Estimated by a model fitted to DFT

## monoclinic hafnium dioxide (space group #14), tellurium diffusing interstitially, net charge +6
estimated r2SCAN meta-GGA results
migration barrier: 2.76 eV

## anatase titania (space group #141), hafnium diffusing interstitially, doubly positive
ML-estimated HSE06 hybrid DFT results
migration barrier: 1.7 eV